Approximate values: calculated results with some random noise added.

The binding energy of the complex for Fermi level at the host's own trapped hole's level (positive means attraction) obtained with approximate DFT-HSE06 for the N_O–Zr_Sc pair in cubic Sc₂O₃ (Ia3̄, cubic) (remark: N_O–Zr_Sc(+5) has rearranged away from the named sites; N_O–Zr_Sc(+5) may not be converged) is -1.05 eV.
Estimated binding energy of the complex for F_O[+1] + Y_Hf[0] → (F_O-Y_Hf)[+1] (positive means attraction) for F on O's site next to Y on Hf's site in HfZrO4 (Pc, an ordered alloy) (approximate DFT-r2SCAN): about 0.8 eV.
Here the binding energy of the complex for EF at midgap (positive means attraction) for the Mg_Si–Ti_Si pair in 4H-SiC (P6₃mc, hexagonal) is given by approximate DFT-HSE06 as 0.19 eV.
What does approximate DFT-HSE06 give for the binding energy of the complex for Cl_C[+2] + N_C[+1] → (Cl_C-N_C)[+3] (positive means attraction) of the Cl_C–N_C pair in 4H-SiC (P6₃mc, hexagonal)? -1.02 eV.
Applied to the Mg_In–Zn_In pair in bixbyite In₂O₃, approximate DFT-HSE06 gives the binding energy of the complex for Mg_In[0] + Zn_In[0] → (Mg_In-Zn_In)[0] (positive means attraction) as 0.98 eV.
The predicted binding energy of the complex for Ta_Hf[-3] + Y_Hf[-1] → (Ta_Hf-Y_Hf)[-4] (positive means attraction) for the Ta_Hf–Y_Hf pair in HfZrO₄ (Pc, monoclinic, an ordered alloy) (remark: some electrons of Ta_Hf–Y_Hf(-4) may be the host's own; some electrons of Ta_Hf(-3) may be the host's own), using approximate DFT-r2SCAN, is about -0.35 eV.
The short answer is that the approximate PBE0 binding energy of the complex for Al_Zr[0] + Ge_Zr[0] → (Al_Zr-Ge_Zr)[0] (positive means attraction) for the Al_Zr–Ge_Zr pair in m-ZrO₂ is about 0.60 eV.
Evaluating the binding energy of the complex for C_O[+2] + N_O[+1] → (C_O-N_O)[+3] (positive means attraction) for the C_O–N_O pair in α-quartz SiO₂ (P3₂21, trigonal) (remark: C_O–N_O(+3) may not be converged; the host may rearrange around C_O–N_O(+3)) with approximate PBE0 gives about 3.18 eV.
Our approximate DFT-HSE06 estimate of the binding energy of the complex for Ge_Ga[+1] + Sn_Ga[+1] → (Ge_Ga-Sn_Ga)[+2] (positive means attraction) for Ge on Ga's site next to Sn on Ga's site in wurtzite GaN (P63mc) is about -0.52 eV.
Density functional theory with approximate DFT-r2SCAN puts the binding energy of the complex for B_C[-1] + O_C[+1] → (B_C-O_C)[0] (positive means attraction) for the B_C–O_C pair in 4H-SiC at 0.74 eV.
